Approximate values from a learned model for materials that may not exist (not calculations)

## tetragonal Fe2CdO4 (space group I4_1/amd)
ML-r2SCAN, quasi-harmonic to first order results
direction-averaged linear expansion coefficient α_L(300 K) computed with the r2SCAN functional: 7.0 10⁻⁶/K